Learned estimates of DFT results (not first-principles results):

Ta3MoTe8(0001) in P3, #143; ML-r²SCAN+rVV10; specific surface energy: 0.18 J m-2
AgMg2InSe4 in I-42m, #121, N at the Se position (NSe); ML-r²SCAN+rVV10 with HSE06 band edges (remark: further charges may be stable); (0/1−) level relative to the valence band maximum: 0.54 eV
RuAl (110)/single-layer MoSSe (S side down) junction; ML-r²SCAN+rVV10; unrelaxed separation energy per unit area: 1.64 J m-2
La2O3-SiO2-Al2O3 glass (molar ratio 41.4:49.6:9); ML-HSE06 hybrid DFT (remark: a learned potential made the glass); predicted electronic band gap taking tail states into account: 5.53 eV
bcc Zn, Al as a dilute alloying solute; ML-r2SCAN meta-GGA; impurity solution energy relative to its pure element: 0.07 eV
RhTe2/single-layer SnSe junction; ML-r²SCAN+rVV10; unrelaxed separation energy per unit area: 0.43 J m-2
Na6Co4O10·4H2O in P-1, #2; ML-HSE06 hybrid DFT; predicted band gap E_g: 2.53 eV
PtSb2S7 in P-1, #2; ML-r2SCAN meta-GGA; effective mass (holes): 1.18 m_0